{"formula": "Cr2RuSe4", "sg": "No. 2", "case": "(100) surface, from the bulk band edges", "xc": "ML-r²SCAN", "ionization potential (IP) [eV]": 5.32}
{"formula": "Rb2MgSnS4", "sg": "No. 121", "case": "(110) surface", "xc": "ML-r²SCAN", "ionization potential (IP) [eV]": 3.83}
{"formula": "Na4Li2Th3P6", "sg": "No. 2", "xc": "ML-r²SCAN", "predicted Eg [eV]": 1.39}
{"formula": "Cs2CuHgI6", "sg": "No. 139", "xc": "ML-r2SCAN+rVV10", "average electron effective mass [m_e]": 0.93}
{"formula": "NaAcOTe", "sg": "No. 129", "xc": "ML-r²SCAN", "clamped-ion permittivity ε∞ computed with the r2SCAN functional": 5.07}
{"formula": "CsK3Pa4Pt4S12", "sg": "P-1", "xc": "ML-r²SCAN", "enthalpy of formation [eV/atom]": -1.51}
{"formula": "K2ZnCoF6", "sg": "P4/mmm", "case": "(001) surface", "xc": "ML-r2SCAN+U", "surface energy [J/m^2]": 0.55}
{"formula": "amorphous Al33Hf24Mg23Ir20 oxide", "xc": "ML-r2SCAN with HSE06's shift", "remark": "a learned potential made the glass; this method failed a lab check", "predicted Tauc gap energy ET [eV]": 4.33}